Crystal	Symmetry	System	Functional	Remark	Result
Ca0.7Al0.3O1.15/GaN heterojunction	-	-	ML-r2SCAN with hybrid band edges	a learned potential made the glass; this method failed a lab check	conduction band discontinuity (Ca0.7Al0.3O1.15 relative to GaN) 1.54 eV
Pt4La3Sn	Pmmm	-	ML-r2SCAN meta-GGA	-	ρ(300 K) 45.0 μΩ·cm
RhPt2Au	R-3m, #166	-	ML-r2SCAN meta-GGA	-	rigidity modulus 62 GPa
SnPd2Ag3	Cmmm	(110) surface	ML-r2SCAN meta-GGA	-	workfunction 4.34 eV
SrLaPtP2	C2/m, #12	-	ML-r2SCAN meta-GGA	-	E_form -1.40 eV per atom
Lu2Zr2O7	Fd-3m, #227	interstitial O, at the allowed chemical potentials that minimize its formation energy	ML-r2SCAN with HSE06 band edges	further charges may be stable	formation energy with the Fermi level at midgap 0.06 eV
KGe2Br5	C2/m	(110) surface	ML-r2SCAN+rVV10	-	surface energy per unit area 0.18 J/m2
cubic YAg(100) contact on cubic Li2O(111), coincidence cell 2	-	-	ML-r2SCAN+rVV10 with HSE06 band edges	this method failed a lab check	Φ_Bn 2.83 eV
Sr2LaAsO6	P2_1/c, #14	temp. 300 K	ML-r2SCAN meta-GGA	-	κ_L (isotopically pure) 2.32 W/(m·K)
HfZrZn8Cu2	P4/mmm, #123	-	ML-r2SCAN meta-GGA	-	estimated energy gap 0.00 eV
amorphous tin germanium oxide (Sn0.92Ge0.08O2)	-	-	ML-r2SCAN meta-GGA	a learned potential made the glass	ε_s 14.4
ZrNi3 on c-BN(001)	-	-	ML-r2SCAN with HSE06 band edges	this method failed a lab check	Φ_Bn 3.64 eV